Machine-learning estimates, not calculations

Formula  Method  Remark  W_sep [J m-2]
niobium monoxide (100)/cubic tantalum nitride (100)  ML-predicted r2SCAN+rVV10  -  4.69
Cmcm Zr3AlN(010) on Cmcm YSi(001)  ML-predicted r2SCAN+rVV10  -  2.57
InGaN₂ (010) [wurtzite (10-10)]/Ba₃P₄ (110)  ML-predicted r2SCAN+rVV10  -  1.4
erbium (101̄0)/Y₃Ge₅ (011)  ML-predicted r2SCAN+rVV10  -  2.66
ruthenium (101̄0)/LaRu₂ (100)  ML-predicted r2SCAN+rVV10  -  4.21
RbTmO₂ (101̄4)/cesium tellurium chloride (110)  ML-predicted r2SCAN+rVV10  -  0.4
dimolybdenum nitride (100)/KDyS₂ (101̄4)  ML-predicted r2SCAN+rVV10  this method failed a lab check: work of separation  1.24
discandium carbide (011̄1)/iron monostannide (0001)  ML-predicted r2SCAN+rVV10  -  2.74
tantalum nitride (112̄0) (P6̄2m)/α-W (100)  ML-predicted r2SCAN+rVV10  -  4.27
I4/mmm Sr3Ti2O7(001) on Fd-3m Ge(100)  ML-predicted r2SCAN+rVV10  -  1.55
Pm-3m YZn(100) on Fm-3m SrS(100)  ML-predicted r2SCAN+rVV10  this method failed a lab check: work of separation  0.79
TaNi₃ (010)/Pd₃S (001)  ML-predicted r2SCAN+rVV10  -  4.43
iron monoboride (110)/barium orthoplumbate (001)  ML-predicted r2SCAN+rVV10  this method failed a lab check: work of separation  1.28
platinum (111)/barium hexafluorogermanate (112̄0)  ML-predicted r2SCAN+rVV10  this method failed a lab check: work of separation  0.41
scandium diboride (0001)/lanthanum vanadate (010)  ML-predicted r2SCAN+rVV10  this method failed a lab check: work of separation  2.8
Cmcm ScGe(001) on P63/mmc Dy(10-11)  ML-predicted r2SCAN+rVV10  -  2.17
palladium (110)/BaNbO₃ (100)  ML-predicted r2SCAN+rVV10  -  2.63
barium hexafluorosilicate (101̄0)/monoclinic HZO (001) [ferroelectric hafnia (100)]  ML-predicted r2SCAN+rVV10  -  0.66
copper dialuminide (110)/scandium monogermanide (001)  ML-predicted r2SCAN+rVV10  -  1.89
iridium oxide (110)/potassium magnesium fluoride (100)  ML-predicted r2SCAN+rVV10  this method failed a lab check: work of separation  1.25
indium bismuthide (001)/α-W (100)  ML-predicted r2SCAN+rVV10  -  2.82
Pnma IrGe(001) on Pm-3m LaZn(110)  ML-predicted r2SCAN+rVV10  -  2.89
Pm-3m Ti3AlN(100) on Pm-3n V3Si(100)  ML-predicted r2SCAN+rVV10  -  3.43
sodium lutetium sulfide (101̄4)/strontium molybdate (001)  ML-predicted r2SCAN+rVV10  -  0.91
palladium silicide (112̄1)/LiPd (101̄1)  ML-predicted r2SCAN+rVV10  -  2.86
AuSn (0001)/aluminum diboride (101̄1)  ML-predicted r2SCAN+rVV10  -  1.97
CuZn(110) on WB(112) (α-MoB structure)  ML-predicted r2SCAN+rVV10  this method has passed no lab check, and failed one on pairs that react  3.2
Pnma Ni2Si(001) on Pm-3n Mo3Ge(100)  ML-predicted r2SCAN+rVV10  -  4.58
P4/mmm NbRu(101) on Pmmn Cu3Sn(100)  ML-predicted r2SCAN+rVV10  -  3.51
ruthenium aluminide (110) on top of magnesium titanate (101̄4)  ML-predicted r2SCAN+rVV10  this method failed a lab check: a work of adhesion's change between two substrates  1.39
I41md TaAs(001) on Pnma Nb2C(100)  ML-predicted r2SCAN+rVV10  -  3.6
P21/c SrBiO3(011) on F-43m SiC(111)A  ML-predicted r2SCAN+rVV10  -  4.27